Properties predicted by machine learning for known or invented materials.

Calculations on Ni2Se3 (P-31c) with ML-r2SCAN yield a formation energy per atom of -0.31 eV/atom.
With ML-r2SCAN+rVV10 with HSE06 band edges, we obtain for 1L GaS in contact with CoSi2 (110) (remark: this method failed a lab check) an n-type barrier height of 0.76 eV.
With ML-r2SCAN+rVV10, we obtain for orthorhombic ordered NaSn0.5Ge0.5P (Pmn21) an average LTC at room temperature excluding isotope scattering, from r2SCAN Boltzmann transport calculations of 2.40 W m-1 K-1.
With ML-r2SCAN, we obtain for cubic Al1 Fe1 Hf1 Ir1 (F-43m) a static dielectric constant κ of 45.1.